Estimated by a model fitted to DFT

{"compound": "tetragonal SnO(001)/stannite Ag2ZnSnS4(001) interface", "method": "surrogate r²SCAN+rVV10", "separation work [J m-2]": 0.64}
{"compound": "tetragonal CuMnAs(001)/fcc Al(100) interface", "method": "surrogate r²SCAN+rVV10", "separation work [J m-2]": 3.12}
{"compound": "Pm-3m ErMg(100) on R-3c Zr3O(10-11)", "method": "surrogate r²SCAN+rVV10", "separation work [J m-2]": 2.61}
{"compound": "Tl(0001) on TiSi2(010) (C54 structure)", "method": "surrogate r²SCAN+rVV10", "remark": "this method has passed no lab check, and failed one on pairs that react", "ideal work of separation (W_sep) [J m-2]": 1.23}
{"compound": "cubic Yb(100)/tetragonal MnAl(001) interface", "method": "surrogate r²SCAN+rVV10", "separation work [J m-2]": 2.32}
{"compound": "RuAl(110) on NbB(010) (CrB structure)", "method": "surrogate r²SCAN+rVV10", "remark": "this method has passed no lab check, and failed one on pairs that react", "ideal work of separation (W_sep) [J m-2]": 4.52}
{"compound": "cubic FeCo(110)/tetragonal LaCuOSe(100) interface", "method": "surrogate r²SCAN+rVV10", "remark": "this method failed a lab check: work of separation", "separation work [J m-2]": 1.84}
{"compound": "antiperovskite Ti3InN(100)/orthorhombic CuTe(001) interface", "method": "surrogate r²SCAN+rVV10", "separation work [J m-2]": 1.76}
{"compound": "trigonal SrGeTeO6(11-20)/tetragonal GeO2(101) interface", "method": "surrogate r²SCAN+rVV10", "separation work [J m-2]": 1.38}
{"compound": "tetragonal MnPd(110)/tetragonal Dy2O2Te(102) interface", "method": "surrogate r²SCAN+rVV10", "remark": "this method failed a lab check: work of separation", "separation work [J m-2]": 1.64}
{"compound": "orthorhombic Ir2Si(010)/cubic GeTe(110) interface", "method": "surrogate r²SCAN+rVV10", "remark": "this method failed a lab check: work of separation", "separation work [J m-2]": 2.05}
{"compound": "1T'-MoTe2(001)/fcc Rh(111) interface", "method": "surrogate r²SCAN+rVV10", "separation work [J m-2]": 1.76}
{"compound": "R-3m KHoS2(10-14) on F-43m InAs(110)", "method": "surrogate r²SCAN+rVV10", "separation work [J m-2]": 0.5}
{"compound": "hexagonal TaSi2(10-10)/hexagonal ZrB2(0001) interface", "method": "surrogate r²SCAN+rVV10", "separation work [J m-2]": 4.3}
{"compound": "body-centered tetragonal In(001)/hexagonal La10Si8O3(10-10) interface", "method": "surrogate r²SCAN+rVV10", "separation work [J m-2]": 1.6}
{"compound": "Cu(001)/Si-terminated RuSi(111) (caesium chloride type) interface", "method": "surrogate r²SCAN+rVV10", "remark": "this method has passed no lab check, and failed one on pairs that react", "ideal work of separation (W_sep) [J m-2]": 3.25}
{"compound": "orthorhombic RuP2(010)/chalcopyrite AgAlTe2(101) interface", "method": "surrogate r²SCAN+rVV10", "separation work [J m-2]": 0.82}
{"compound": "bcc Nb(100)/tetragonal YB4(001) interface", "method": "surrogate r²SCAN+rVV10", "separation work [J m-2]": 5.99}
{"compound": "F-43m CdSe(110) on Pnma LaCrO3(001)", "method": "surrogate r²SCAN+rVV10", "separation work [J m-2]": 0.86}
{"compound": "bcc Li(110)/fcc Rh(110) interface", "method": "surrogate r²SCAN+rVV10", "separation work [J m-2]": 3.28}
{"compound": "C15 HfMo2(100)/trigonal SrMg2As2(0001) interface", "method": "surrogate r²SCAN+rVV10", "remark": "this method failed a lab check: work of separation", "separation work [J m-2]": 2.38}
{"compound": "L12 NbRh3(110)/monoclinic BiO2(100) interface", "method": "surrogate r²SCAN+rVV10", "remark": "this method failed a lab check: work of separation", "separation work [J m-2]": 3.85}
{"compound": "cubic Lu2Ti2O7(110)/tetragonal Ga2AsP(100) [zincblende (110)] interface", "method": "surrogate r²SCAN+rVV10", "separation work [J m-2]": 0.53}
{"compound": "tetragonal MnIr(112)/tetragonal AgGaS2(110) interface", "method": "surrogate r²SCAN+rVV10", "remark": "this method failed a lab check: work of separation", "separation work [J m-2]": 2.01}